- Lu₃Si₅ contact to Cd₂SeTe(001): ML-DFT (r2SCAN) interface energy -0.3 J/m²
- TiNi2Ga on ZnS(110): ML-DFT (r2SCAN) interface energy 0.5 J/m²
- LaSe contact to GaAs(001): ML-DFT (r2SCAN) interface energy 0.3 J/m²
- Sc₃CoC₄ contact to GaSb(110): ML-DFT (r2SCAN) interface energy 0.2 J/m²
- ZrW2 on Si(111): ML-DFT (r2SCAN) interface energy -0.1 J/m²
- VNi₂Ga contact to InP(001): ML-DFT (r2SCAN) interface energy 0.2 J/m²
- WIr₃ contact to β-Ga₂O₃(100): ML-DFT (r2SCAN) interface energy 2.8 J/m²
- TiSi contact to ZnO(0001̄): ML-DFT (r2SCAN) interface energy -1.7 J/m²